Within ML-r²SCAN, the (010) facet of MnLa₃Sb₂O₃ (space group P1) is found to have an adsorption energy of O by r2SCAN of -0.8 eV.
Within ML-RPBE, the (210) facet of GaAlTa (space group Pnma) is found to have an adsorption energy of OH by RPBE of -0.9 eV.
The (210) facet of V₃BiSr₂S₁₁ (space group I4/mmm) was studied in an ML model of the study of adsorption in HSE06+D4 (starting from r2SCAN's structures), where its adsorption energy of H by HSE06+D4 equals -0.4 eV.
The (110) surface of Na4Pt2O (space group I4/mmm) was studied in an ML model of the study of adsorption in HSE06 (starting from r2SCAN's structures), where its adsorption energy of HCOO by HSE06 equals -2.2 eV.
Within ML-RPBE, the (010) surface of PrRh2Sn (space group P21/c) is found to have an adsorption energy of H by RPBE of -0.6 eV.
Within ML-r²SCAN, the (001) facet of Ag₂PtEr (space group Pmmm) is found to have an adsorption energy of C by r2SCAN of 3.4 eV.
The (010) surface of LiAgAl2Te4 (space group Pc) was studied in an ML model of the study of adsorption in HSE06+D4 (starting from r2SCAN's structures), where its adsorption energy of H by HSE06+D4 equals 0.9 eV.
The (001) facet of Mo₂PrSe₂N (space group P4/mmm) was studied in ML-r²SCAN, where its adsorption energy of OH by r2SCAN equals -1.0 eV.
Within ML-RPBE, the (101) surface of Zn2Ge2AsP3 (space group C2) is found to have an adsorption energy of H by RPBE of -0.4 eV.
The (010) surface of ZrTi2C3 (space group Immm) was studied in an ML model of the study of adsorption in HSE06+D4 (starting from r2SCAN's structures), where its adsorption energy of N by HSE06+D4 equals -0.5 eV.
Within ML-r²SCAN, the (1̄11) facet of ordered ZnSn₀.₅Ge₀.₅As₂ (space group P1) is found to have an adsorption energy of H2O by r2SCAN of -0.8 eV.
Within an ML model of the study of adsorption in HSE06+D4 (starting from r2SCAN's structures), the (101̄1) facet of TaB₂ (space group P6/mmm) is found to have an adsorption energy of F by HSE06+D4 of -1.2 eV.
The (001) facet of GaCe₅Te₄ (space group I4/m) was studied in ML-RPBE, where its adsorption energy of N by RPBE equals -1.4 eV.
The (134̄1) facet of BiTlPo₂ (space group R3̄m) was studied in ML-RPBE, where its adsorption energy of OOH by RPBE equals 4.1 eV.
Within ML-RPBE, the (001) surface of Sc2FePtC (space group P4/mmm) is found to have an adsorption energy of O by RPBE of -1.8 eV.
Within an ML model of the study of adsorption in HSE06 (starting from r2SCAN's structures), the (110) facet of Mn₄Nb₃In₄SiRu (space group I4mm) is found to have an adsorption energy of O by HSE06 of -1.3 eV.